Properties predicted by machine learning:

Formula & Space group & System & Functional & Remark & Result \\
\hline
Sb–Te–S glass (27 at.% Sb, 31 at.% Te and 42 at.% S) & - & - & ML-r2SCAN+rVV10 & a learned potential made the glass & Young's modulus (Y) 20.0 GPa \\
rooseveltite (BiAsO$_4$) & - & arsenic interstitial & ML-HSE06 & further charges may be stable & charge-state transition level (0/-) referenced to the VBM 3.20 eV \\
Be$_9$Sc$_2$N$_8$ & P6$_3$/mmc, No. 194 & - & ML-r²SCAN & - & formation energy from the elements -1.34 eV atom⁻¹ \\
BaLa$_2$Mg & P4/mmm, No. 123 & - & ML-r²SCAN & - & predicted energy band gap 0.00 eV \\